Surrogate-model predictions

At the estimated r2SCAN+rVV10 level, Pm-3m YbHg(111) on Fm-3m Li3Sb(110) (remark: this method failed a lab check: work of separation) shows a work of separation (WoS) of 1.23 J m⁻².

At the estimated r2SCAN+rVV10 level, the Ce(111)/LaScO3(001) interface (remark: this method failed a lab check: a work of adhesion's change between two substrates) shows an interfacial cleavage energy of 1.71 J m⁻².

At the estimated r2SCAN+rVV10 level, Fd-3m YNi2(111)/Cmcm Ca3VN3(010) (remark: this method failed a lab check: work of separation) shows a work of separation (WoS) of 2 J m⁻².

At the estimated r2SCAN+rVV10 level, P6/mmm YCu5(11-21)/Im-3m Mo(110) shows a work of separation (WoS) of 3.58 J m⁻².

According to estimated r2SCAN+rVV10, P-4m2 Ga2AsP(001) [zincblende (100)]/P-3m1 CaZn2P2(10-11) has a work of separation (WoS) of 0.92 J m⁻².

At the estimated r2SCAN+rVV10 level, Fm-3m La(111) on P63/mmc Hf2S(0001) shows a work of separation (WoS) of 2.68 J m⁻².

According to estimated r2SCAN+rVV10, the Ce(111)/SnO2(101) interface (remark: this method failed a lab check: a work of adhesion's change between two substrates) has an interfacial cleavage energy of 5.94 J m⁻².

At the estimated r2SCAN+rVV10 level, P4/nmm PbBrF(001)/C2/m CuNbO3(110) shows a work of separation (WoS) of 0.32 J m⁻².